Surrogate-model predictions

- wurtzite gallium mononitride (P6_3mc, No. 186), Ba–Ge complex (Ba_Ga–Ge_Ga): ML-predicted hybrid DFT (HSE06) (remark: shallow levels aren't counted) donor ionization energy (+1/0) 2.49 eV
- monoclinic zirconium oxide (P2_1/c, No. 14), La–Re complex (La_Zr–Re_Zr): ML-estimated hybrid DFT (HSE06) (remark: shallow levels aren't counted) double donor level (+2/+1) below Ec 2.86 eV
- monoclinic hafnium dioxide, Ta–Ti complex (Ta_Hf–Ti_Hf): surrogate hybrid DFT (HSE06) (remark: shallow levels aren't counted) donor ionization energy (+1/0) 2.21 eV
- cubic yttrium(III) oxide, Be–Cd complex (Be_Y–Cd_Y): ML-estimated hybrid DFT (HSE06) (remark: shallow levels aren't counted) transition level (-2/-4) below Ec 0.02 eV
- β-carborundum, S–Sc complex (S_C–Sc_C): ML-predicted hybrid DFT (HSE06) (remark: shallow levels aren't counted) double donor level (+2/+1) below Ec 1.35 eV
- zinc-blende aluminium arsenide, Na–Zn complex (Na_Al–Zn_Al): ML-estimated hybrid DFT (HSE06) (remark: shallow levels aren't counted) acceptor level (0/-1) below Ec 1.95 eV
- h-boron nitride, Li–C complex (Li_B–C_i): surrogate hybrid DFT (HSE06) (remark: shallow levels aren't counted) double acceptor level (-1/-2) below Ec 1.1 eV
- rutile tin(IV) oxide, Ca–Cr complex (Ca_Sn–Cr_i): surrogate hybrid DFT (HSE06) (remark: shallow levels aren't counted) double donor level (+2/+1) below Ec 2.39 eV
- θ-aluminium oxide, Ca–Se complex (Ca_Al–Se_O): estimated hybrid DFT (HSE06) (remark: shallow levels aren't counted) double donor level (+2/+1) below Ec 5.53 eV
- diamond-cubic germanium, Ag–Cl complex (Ag_Ge–Cl_Ge): ML-estimated hybrid DFT (HSE06) (remark: shallow levels aren't counted) acceptor level (0/-1) below Ec 0.04 eV
- cubic zinc(II) sulfide, Cl–Fe complex (Cl_S–Fe_Zn): ML-estimated hybrid DFT (HSE06) (remark: shallow levels aren't counted) donor ionization energy (+1/0) 0.7 eV
- monoclinic gallia, Si–N complex (Si_Ga–N_i): ML-predicted hybrid DFT (HSE06) (remark: shallow levels aren't counted) triple donor level (+3/+2) below Ec 3.24 eV